None of the values below was calculated or measured; each is a machine-learned estimate of what the named method would yield. Some random noise has been added.

Estimated defect binding energy (pair and separate parts all uncharged, positive means bound) for the first-neighbour pair formed by one Zr atom in an interstitial position and In substituting for Ge in GeO2 (P3121) (estimated HSE06): 5.8 eV.
If estimated HSE06 is used for La2O3 with a single Bi atom replacing La sitting right next to an interstitial Fe atom, the resulting binding energy (separated minus paired, all defects neutral) is about 1.7 eV.
This section concerns the Pd2As/Si(001) interface with an interstitial Mo atom (remark: an idealized interface), whose segregation energy per dopant atom in estimated r2SCAN is -1.8 eV.
The table lists the estimated r2SCAN energy of segregation (dopant at the optimal interface site minus dopant in the semiconductor) for the B-on-Si substitution at the interface of Lu5Si3 (relaxed from COD 7222809) on Si(001) (remark: an idealized interface) as -1.4 eV.
Here the binding energy (energy released when two neutral defects form a neutral pair) for silicon containing the Ca_Si substitutional defect and an extra Co atom between lattice sites as nearest neighbours is given by estimated HSE06 as 2.30 eV.
For the work of separation (relaxed, with the impurity staying on whichever surface gives the lower energy) of rock salt-type TiN(001) covered first with Cr impurities at 7.5e14 cm⁻² and then with Au(001) (remark: this method has passed no lab check, and failed one on pairs that react), estimated r2SCAN+rVV10 yields about 2.62 J/m2.
